Q: What does ML-r2SCAN give for the Ce-Cu-Pt-Rh compound CeCu8Pt2Rh4 (P4/mmm, No. 123)?
A: The density is 12 g cm⁻³.